{"formula": "bilayer MnPSe4", "xc": "ML-r2SCAN+rVV10", "remark": "this method failed a lab check", "separation energy per unit area [J m⁻²]": 0.300}
{"formula": "CaAg (010) [Cmcm]/PtS2 (0001) [P-3m1] interface, fit 2", "xc": "ML-r2SCAN+rVV10 with HSE06 band edges", "remark": "this method failed a lab check", "Schottky barrier to the conduction band [eV]": 0.54}
{"formula": "NH4VO2(HAsO4)", "sg": "Pca21", "xc": "ML-r2SCAN+rVV10", "electron band mass [m_0]": 5.4}
{"formula": "Pmc21 ScAlN2(110) [wurtzite (10-10)] on P4mm BaTiO3(100), fit 2", "xc": "ML-r2SCAN+rVV10 with HSE06 band edges", "VBM of ScAlN2 relative to BaTiO3 [eV]": 1.40}